Estimates for ideal, clean interfaces

compound  functional  remark  result
cubic CdTe(110) grown on cubic AlP(110)  ML-r²SCAN+rVV10  -  work of interfacial separation 0.61 J m-2
monoclinic ZrTe3(001) grown on CuAu-type NbIr(100)  ML-r²SCAN+rVV10  -  work of interfacial separation 2.21 J m-2
P42/mnm MoO2(101) on P63/mmc Er(10-11)  ML-r²SCAN+rVV10  -  work of interfacial separation 4.77 J m-2
Fm-3m PmPo(100) on I-43m Ca4Al6O13(100)  ML-r²SCAN+rVV10  this method failed a lab check: work of separation  work of interfacial separation 1.03 J m-2
orthorhombic CrB(111) grown on bct In(101)  ML-r²SCAN+rVV10  -  work of interfacial separation 1.98 J m-2
β-Co(100) grown on hexagonal YSi2(10-10)  ML-r²SCAN+rVV10  -  work of interfacial separation 3.77 J m-2
C2/m HgCdO2(100) on Pnnm RuSb2(101)  ML-r²SCAN+rVV10  -  work of interfacial separation 1.41 J m-2
Hf(0001) on TiB(210) (FeB structure)  ML-r²SCAN+rVV10  this method has passed no lab check, and failed one on pairs that react  work of separation (WoS) 3.94 J m-2
cubic LiZn(100) grown on hexagonal MoP(0001)  ML-r²SCAN+rVV10  -  work of interfacial separation 2.97 J m-2
orthorhombic ZrGe2(010) grown on hexagonal ZrNi3(10-11)  ML-r²SCAN+rVV10  -  work of interfacial separation 4.31 J m-2
AgMg(110)/LiCl(110) interface  ML-r²SCAN+rVV10  this method failed a lab check: a work of adhesion's change between two substrates  work of separation (WoS) 0.38 J m-2
Mo(110) on Ca-ended CaTiO3(010) (orthorhombic perovskite structure)  ML-r²SCAN+rVV10  this method failed a lab check: a work of adhesion's change between two substrates  work of separation (WoS) 1.36 J m-2
hexagonal TiB2(0001) grown on cuprite Cu2O(111)  ML-r²SCAN+rVV10  this method failed a lab check: work of separation  work of interfacial separation 4.01 J m-2
P213 PdGa(110) on Fm-3m Ca(110)  ML-r²SCAN+rVV10  -  work of interfacial separation 2.51 J m-2
cubic LaPt2(111) grown on antifluorite Be2C(111)  ML-r²SCAN+rVV10  this method failed a lab check: work of separation  work of interfacial separation 2.01 J m-2
orthorhombic Zr2Se(100) grown on fcc Cu(111)  ML-r²SCAN+rVV10  -  work of interfacial separation 1.91 J m-2